Surrogate-model predictions

- m-HfO2, Cd_Hf-In_Hf complex: surrogate hybrid DFT (HSE06) binding energy Eb (isolated defects minus complex) for Cd_Hf^{2-} + In_Hf^{1-} ⇌ (Cd_Hf-In_Hf)^{3-} -0.32 eV